Estimated by a model fitted to DFT

compound, functional, remark, result
Fm-3m Cu(100) on Fm-3m LiCl(100), ML-predicted r²SCAN+rVV10, this method failed a lab check: work of separation, separation work 0.43 J m-2
interface between Ba (110) and rutile-type SnO2 (110), ML-predicted r²SCAN+rVV10, this method failed a lab check: a work of adhesion's change between two substrates, ideal work of separation (W_sep) 2.44 J m-2
orthorhombic Hf3AlN (010)/trigonal Ta2C (01-11) stack, ML-predicted r²SCAN+rVV10, -, separation work 3.99 J m-2
bcc Ta (110)/orthorhombic Pd7Se4 (010) stack, ML-predicted r²SCAN+rVV10, -, separation work 3.86 J m-2
cubic Pd16S7 (110)/skutterudite CoSb3 (110) stack, ML-predicted r²SCAN+rVV10, this method failed a lab check: work of separation, separation work 2.55 J m-2
P63/mmc Pt2Si3(0001) on C2/m Ni3Sn4(001), ML-predicted r²SCAN+rVV10, -, separation work 2.02 J m-2
monoclinic Pt3Si (11-1)/cubic Co2MnGa (100) stack, ML-predicted r²SCAN+rVV10, -, separation work 4.27 J m-2
P63/mmc CuS(0001) on P42/mnm SnO2(100), ML-predicted r²SCAN+rVV10, this method failed a lab check: work of separation, separation work 0.95 J m-2
orthorhombic PbBr2 (001)/rhombohedral Ba2PCl (0001) stack, ML-predicted r²SCAN+rVV10, -, separation work 0.48 J m-2
Pbcm TlF(001) on P42/mnm MgF2(100), ML-predicted r²SCAN+rVV10, -, separation work 0.24 J m-2
R-3m Ba3Nb2O8(01-15) on P3121 Te(10-10), ML-predicted r²SCAN+rVV10, -, separation work 0.33 J m-2
orthorhombic CoGe2 (201)/Th3P4-type Th3Sb4 (110) stack, ML-predicted r²SCAN+rVV10, this method failed a lab check: work of separation, separation work 1.59 J m-2
fcc Ag (100)/monoclinic ZrO2 (111) stack, ML-predicted r²SCAN+rVV10, this method failed a lab check: work of separation, separation work 0.71 J m-2
fluorite-type NiSi2 (110)/rhombohedral BiFeO3 (11-20) stack, ML-predicted r²SCAN+rVV10, this method failed a lab check: work of separation, separation work 2.11 J m-2
I4/m Nb5Te4(110) on I4/mcm Nb5Ge3(211), ML-predicted r²SCAN+rVV10, -, separation work 1.61 J m-2
cubic Laves phase PrPt2 (110)/rhombohedral B6As (10-11) stack, ML-predicted r²SCAN+rVV10, this method failed a lab check: work of separation, separation work 3.34 J m-2
Cu(001) on MgGa2O4(001) (spinel structure), ML-predicted r²SCAN+rVV10, this method failed a lab check: a work of adhesion's change between two substrates, ideal work of separation (W_sep) 0.95 J m-2
hexagonal WC (10-10)/orthorhombic PtGeSe (010) stack, ML-predicted r²SCAN+rVV10, this method failed a lab check: work of separation, separation work 1.25 J m-2
hexagonal Nb3Se4 (11-20)/TiSi2 (010) [Cmcm] stack, ML-predicted r²SCAN+rVV10, -, separation work 1.94 J m-2
hexagonal TaB2 (0001)/orthorhombic BaCO3 (100) stack, ML-predicted r²SCAN+rVV10, this method failed a lab check: work of separation, separation work 1.26 J m-2
P-3m1 CaMg2As2(0001) on Pnma BiCuS2(001), ML-predicted r²SCAN+rVV10, -, separation work 0.8 J m-2
P4/mbm V3B2(201) on Fm-3m Ni(110), ML-predicted r²SCAN+rVV10, -, separation work 4.7 J m-2
cubic InAs (110)/rock-salt NaI (110) stack, ML-predicted r²SCAN+rVV10, -, separation work 0.53 J m-2
hcp Er (0001)/AlB2-type YbSi2 (11-20) stack, ML-predicted r²SCAN+rVV10, -, separation work 2.54 J m-2